# Predictions of a model fitted to DFT for real and hypothetical materials

- R-3m RbTmO2(0001) on I41/amd Sn(100), fit 3: ML-r2SCAN+rVV10 (remark: this method failed a lab check) work of separation 0.4 J/m²
- monoclinic As2Te3(001)/rhombohedral MgB9N(10-11) junction: ML-r2SCAN+rVV10 (remark: this method failed a lab check) work of separation 1.6 J/m²
- tetragonal BiOI(001)/cubic BaSe(100) junction: ML-r2SCAN+rVV10 (remark: this method failed a lab check) work of separation 0.3 J/m²
- tetragonal TiSb2(112)/orthorhombic Ni2Ge(100) junction: ML-r2SCAN+rVV10 (remark: this method failed a lab check) work of separation 2.4 J/m²
- F-43m CdS(100) on Cmcm TiSi2(021): ML-r2SCAN+rVV10 (remark: this method failed a lab check) work of separation 1.4 J/m²
- hexagonal Zn(0001)/trigonal Ge2As2Te5(0001) junction: ML-r2SCAN+rVV10 (remark: this method failed a lab check) work of separation 0.5 J/m²
- trigonal MgI2(0001)/tetragonal AlGaAs2(100) [zincblende (110)] junction: ML-r2SCAN+rVV10 (remark: this method failed a lab check) work of separation 0.2 J/m²
- hexagonal TaB2(0001)/orthorhombic Bi2MoO6(100) junction: ML-r2SCAN+rVV10 (remark: this method failed a lab check) work of separation 3.4 J/m²